About these data: all values are estimated by a machine-learned model of the named method and are neither calculated nor measured. Some random noise has been added.

Note on the first-neighbour pair formed by Na at an interstitial site and an extra Sc atom between lattice sites in wurtzite AlN: binding energy (cost of moving the two defects far apart, all species neutral) with estimated HSE06 is 1.8 eV.
When an extra B atom between lattice sites and Ca occupying one Zn site side by side in crystalline InGaZnO4, with Ga and Zn ordered in rows (remark: all defects neutral) is treated with estimated HSE06, the pairwise binding energy is 1.0 eV.
The value we adopt for the estimated HSE06 binding energy (separated minus paired, all defects neutral) of the nearest-neighbour pair of In at a site normally held by Zr and the Co_i defect in HfZrO4 (Pc) is about 4.8 eV.
Estimated HSE06 binding energy (energy released when two neutral defects form a neutral pair) for the product of interstitial Ru falling into a vacancy on the Cu sublattice in cuprite Cu2O: 3.2 eV.
Estimated HSE06 pair binding energy (energy of the isolated neutral defects minus that of the neutral pair) for a defect pair in In2O3 (Ia-3) with the Sc_i defect next to Mg occupying one In site: about 3.9 eV.
The estimated HSE06 value of the defect-pair binding energy (all species neutral, positive for attraction) for F occupying one O site as a nearest neighbour of Sb on the O sublattice in quartz-type GeO2 is 2.1 eV.
Property: binding energy (neutral pair relative to its separate neutral parts, positive if bound); system: Sb substituting for W adjacent to the Ag adatom in monolayer WS2; estimated HSE06 value: about 2.05 eV.
The value we adopt for the estimated HSE06 pair binding energy (energy of the isolated neutral defects minus that of the neutral pair) of a single O vacancy next to a single Cl interstitial in litharge-type SnO is 2.0 eV.
Density functional theory with estimated HSE06 puts the defect-defect binding energy for the first-neighbour pair formed by the Ru interstitial and interstitial Mn in SnO2 (P42/mnm) (remark: all defects neutral) at about -0.11 eV.
When the nearest-neighbour pair of one Pd atom adsorbed on the sheet and the As-on-Mo substitution in monolayer MoTe2 (remark: all defects neutral) is treated with estimated HSE06, the defect-pair binding energy is about 3.0 eV.
Estimated HSE06 predicts the association energy (energy released on pairing, with all species neutral) for the nearest-neighbour configuration of Zn on the W sublattice and Na occupying one W site in monolayer WSe2 to be about 1.0 eV.
